Within ML-r2SCAN, the (012) surface of MnCo3B4 [Pm] is found to have a r²SCAN ΔE_ads(O) of -0.84 eV.